# Machine-learning estimates for known or invented materials (not first-principles results)

In2SnTe4 (space group I222), (001) surface / ML-r2SCAN+rVV10 / surface energy 0.3 J/m2
ZrF$_4$ (space group Fdd2) / ML-r²SCAN (remark: without LO-TO splitting) / highest zone-center phonon 644 cm-1
amorphous SiO2/HfO2 with an oxide layer of 75% Ta and 25% Sm / ML-r²SCAN (remark: a learned potential made the glass; this method failed a lab check; the HfO2 is largely crystalline) / threshold shift -0.19 V
Rh$_2$Fe$_3$La (space group P6$_3$) / ML-r²SCAN / formation energy -0.2 eV/atom
amorphous Si86Mg14 oxynitride with 59% N / ML-r2SCAN+rVV10 (remark: a learned potential made the glass) / Young's modulus 175 GPa
SnSrAs$_2$ (space group R$\bar{3}$), Vac$_{\mathrm{Sn}}$ defect / ML-HSE06 (remark: further charges may be stable) / transition level above valence band (+1/0) 0.3 eV
CuYS$_2$ (space group P3m1) / ML-r2SCANh / electronic permittivity 6.9
Mg$_2$Sr$_4$Ge$_2$Br$_2$O$_9$ (space group P$\bar{4}$2$_1$m) / ML-r²SCAN / electronic permittivity 3.2
Cr$_2$Nb$_2$C$_3$ (space group C2/m), chromium vacancy (Vac$_{\mathrm{Cr}}$) diffusion, path: the easiest / ML-r2SCAN on a learned potential's paths / migration barrier 3.1 eV
InPSb (Sb content 50%)/Al$_{0.75}$Ga$_{0.25}$As$_{0.6875}$Sb$_{0.3125}$ heterojunction, (001) orientation, at the in-plane lattice constant of GaSb / ML-HSE06 + spin-orbit coupling (remark: this method failed a lab check) / hole barrier from the first layer into the second 0.2 eV
amorphous Te$_{0.89}$Hf$_{0.11}$O$_2$ / ML-r2SCAN+rVV10 (remark: a learned potential made the glass) / formation energy -1.4 eV/atom
(10$\bar{1}$)-oriented Ga$_2$BaO$_4$ surface (space group P2$_1$) / an ML model of the study of adsorption in HSE06 (starting from r2SCAN's structures) / adsorption energy of OH by HSE06 1.2 eV
CuKO (space group I4/mmm), Cu$_{\mathrm{i}}$ defect, in the growth that favours it most / ML-r2SCAN with HSE06 band edges (remark: further charges may be stable) / formation energy with Fermi level in mid gap 1.5 eV
ZnMgTeS (space group P3m1), S$_{\mathrm{Mg}}$ defect / ML-HSE06 (remark: further charges may be stable) / transition level above valence band (0/-1) 1.0 eV
RhSeF (space group P3m1) / ML-r2SCAN and r2SCAN+rVV10 / electronic permittivity 9
Co$_3$Mn$_5$ (space group Cmmm) / ML-r2SCAN+rVV10 / shear modulus 106 GPa
Ga2GeRuO6 (space group P21/m), carriers: electrons / ML-HSE06 with spin-orbit coupling where it matters, over all directions / electron effective mass 0.4 m_e
InGaAs (In content 37.5%)/InP heterojunction, (110) orientation, at the in-plane lattice constant of GaP / ML-HSE06 + spin-orbit coupling (remark: this method failed a lab check) / hole barrier from the first layer into the second 0.4 eV
Hf$_2$RbCs$_3$O$_6$ (space group R32) / ML-r²SCAN / electron effective mass 0.5 m_e
BeF$_2$ (10$\bar{1}$1) [P3$_1$21] deposited on CuGaSe$_2$ (110) [I$\bar{4}$2d] / ML-r2SCAN+rVV10 with HSE06 band edges / valence offset (film less substrate) -6.6 eV
CsBr (110) [Pm$\bar{3}$m] deposited on ZnS (110) [F$\bar{4}$3m] / ML-r2SCAN+rVV10 with HSE06 band edges / valence offset (film less substrate) -0.8 eV
InGaSb (In content 37.5%)/AlGaSb (Al content 93.75%) heterojunction, (001) orientation, at the in-plane lattice constant of In$_{0.3125}$Al$_{0.6875}$Sb / ML-HSE06 + spin-orbit coupling (remark: this method failed a lab check) / electron barrier from the first layer into the second 0.7 eV
Ni (111) deposited on CaWO$_4$ (001) / ML-r2SCAN+rVV10 (remark: this method failed a lab check) / work of separation 0.8 J/m²
Mo19N27 (space group P31m) / ML-r²SCAN / shear modulus 208 GPa
Hg0.3125Cd0.25Mg0.4375S/Cd0.4375Mg0.5625S0.875Te0.125 on Cd0.4375Mg0.5625S(001) / ML-HSE06 + spin-orbit coupling (remark: this method failed a lab check) / hole barrier from the first layer into the second -0.3 eV
Bi$_5$Ra$_2$O$_9$ (space group P4/mmm) / ML-r²SCAN / shear modulus 36 GPa
MoSb (space group Im-3m), (110) surface / ML-r²SCAN / work function 4.5 eV
Ga$_3$Fe (space group P4$_2$/mnm), Si$_{\mathrm{Ga}}$ defect, in the growth that favours it most / ML-r2SCAN with HSE06 band edges (remark: further charges may be stable) / formation energy with Fermi level in mid gap 0.1 eV
P2Ru2O9 (space group Fdd2) / ML-HSE06 (remark: without LO-TO splitting) / highest zone-center phonon 1163 cm-1
amorphous Fe$_{0.77}$Ti$_{0.1}$B$_{0.13}$ / ML-r²SCAN (remark: a learned potential made the glass; the modulus is about 15% above a fully relaxed glass's) / Young's modulus 150 GPa
WCu$_3$S$_5$ (space group Pmm2) / ML-r2SCAN+U / formation energy -0.4 eV/atom
Rh (111) deposited on N-ended Ta$_2$N ($\bar{1}$2$\bar{1}$1) / ML-r2SCAN+rVV10 (remark: this method failed a lab check) / work of separation 4.3 J/m²